Surrogate-model predictions

When a tetragonal Pa (110)/hexagonal Os (10-11) stack is calculated with surrogate r2SCAN+rVV10, the separation work is 5.8 J/m².
We ran surrogate r2SCAN+rVV10 on a tetragonal FePt (100)/tetragonal Bi2O2Te (103) stack (remark: this method failed a lab check: work of separation) and found that its separation work is 1.8 J/m².
We ran surrogate r2SCAN+rVV10 on a cubic Nb (110)/hexagonal Na3As (10-10) stack (remark: this method failed a lab check: work of separation) and found that its separation work is 1.2 J/m².
When a tetragonal CoPt (001)/cubic PbSe (100) stack is calculated with surrogate r2SCAN+rVV10 (remark: this method failed a lab check: work of separation), the separation work is 2 J/m².
When the Ag (001)–B-terminated AlB2 (0001) (aluminium diboride type) interface is calculated with surrogate r2SCAN+rVV10 (remark: this method has passed no lab check, and failed one on pairs that react), the ideal work of separation (W_sep) is 2.1 J/m².
When a tetragonal Sr2ZnN2 (001)/cubic CaTe (100) stack is calculated with surrogate r2SCAN+rVV10, the separation work is 0.5 J/m².
When an orthorhombic BeO2H2 (001)/rhombohedral GeTe (11-20) stack is calculated with surrogate r2SCAN+rVV10, the separation work is 0.3 J/m².
When the Fe (110)–PbF2 (111) (fluorite type) interface is calculated with surrogate r2SCAN+rVV10 (remark: this method failed a lab check: a work of adhesion's change between two substrates), the ideal work of separation (W_sep) is 1.2 J/m².
When an orthorhombic Hf3AlN (001)/hexagonal NbSe2 (0001) stack is calculated with surrogate r2SCAN+rVV10, the separation work is 2.2 J/m².
When a cubic LuS (100)/rhombohedral KLuS2 (10-11) stack is calculated with surrogate r2SCAN+rVV10 (remark: this method failed a lab check: work of separation), the separation work is 0.5 J/m².
We ran surrogate r2SCAN+rVV10 on a hexagonal TiB2 (0001)/cubic MgPd (100) stack and found that its separation work is 4.3 J/m².
When Fd-3m LuRh2(110) on Pm-3m HfRu(100) is calculated with surrogate r2SCAN+rVV10, the separation work is 5.3 J/m².